Estimates only: a machine-learned model predicted what each named method would give, and no value below is a calculation or measurement. Some random noise has been added.

System: the S_O substitutional defect and a single Se atom replacing O in adjacent positions in the GeO2 (P3121) lattice; functional: surrogate HSE06; pair binding energy (neutral charge states, negative if unbound): -0.6 eV.
Turning to interstitial H attached to the GaV cluster in Si (Fd-3m) (remark: all defects neutral), the surrogate HSE06 interstitial trapping energy amounts to 2.4 eV.
For the YGe (CrB type)/SiGe(001) heterointerface hosting a single Sc interstitial (remark: an idealized interface), the segregation energy (negative when the best interface site is more stable than a site inside the semiconductor) expected from surrogate r2SCAN is -2.03 eV.
Based on surrogate HSE06, the neutral binding energy (referenced to the two isolated neutral defects, positive if pairing is favoured) for the first-neighbour pair formed by As occupying one Ge site and the S_i defect in SiGe, ordered as zinc blende (the real alloy is random) is estimated at 0.5 eV.
Entry for the Ca(111)/bixbyite-type Sc2O3(110) junction incorporating Ti at an areal density of 8.1 nm^-2 (remark: this method failed a lab check: a work of adhesion's change between two substrates): surrogate r2SCAN+rVV10 relaxed separation energy per unit area = about 1.47 J/m2.
For the S_i defect at the interface of Ca5Ge3 on SiGe(001) (remark: an idealized interface), the surrogate r2SCAN dopant segregation energy (best interface site relative to the semiconductor interior, negative if the interface is preferred) is -4.4 eV.
The value we adopt for the surrogate r2SCAN interfacial segregation energy of Ga on a host lattice site at the Ir/Ge(001) interface (remark: an idealized interface) is -0.5 eV.
